Machine-learning estimates (not calculations).

Calculations on the (0001) face of Cs6O2Te (space group P31m) with ML-r2SCAN+U yield an ionization energy of 1.98 eV.

With ML-r²SCAN, we obtain for the (001) face of Ag2PdGaF6 (space group P2) an ionization energy of 5.82 eV.

Calculations on the (100) face of Sr2SbN3 (space group Imm2) with ML-r²SCAN yield an ionization energy of 3.18 eV.

Calculations on the (010) face of InNbO4 (space group C2/c) with ML-r²SCAN yield an ionization energy of 7.75 eV.

Calculations on the (0001) face of MnO2 (space group R-3m) with ML-r2SCAN+rVV10 yield an ionization energy of 8.47 eV.

With ML-r2SCAN+rVV10, we obtain for the (001) face of PbSc2S4 (space group Cmcm) an ionization energy of 5.76 eV.

With ML-r2SCAN+rVV10, we obtain for the (110) face of Ca2LaAl3Sn2O12 (space group I4_1/acd) an ionization energy of 5.48 eV.

Calculations on the (01-14) face of Zn3Sn2GeTe6 (space group P-3m1) with ML-r2SCAN+rVV10 yield an ionization energy of 4.65 eV.

Calculations on the (100) face of Y3AsS3 (space group I4_132) with ML-r2SCAN+rVV10 yield an ionization energy of 4.80 eV.

Calculations on the (001) face of AgGaS2 (space group P-4m2) with ML-r²SCAN yield an ionization energy of 5.02 eV.

With ML-r2SCAN+rVV10, we obtain for the (110) face of Na6Mg3At8Cl4 (space group Imma) an ionization energy of 5.79 eV.

Calculations on the (010) face of GaPaO4 (space group P2/c) with ML-r2SCAN+rVV10 yield an ionization energy of 7.36 eV.

With ML-r2SCAN+rVV10, we obtain for the (100) face of TaOF3 (space group P4_2/mnm) an ionization energy of 9.88 eV.

With ML-r²SCAN, we obtain for the (102) face of AgMgGaSe3 (space group I-42d) an ionization energy of 5.91 eV.

Calculations on the (011) face of Al3NbO6 (space group P1) with ML-r2SCAN+rVV10 yield an ionization energy of 4.65 eV.

With ML-r2SCAN+rVV10, we obtain for the (100) face of KBaSb (space group F-43m) an ionization energy of 2.86 eV.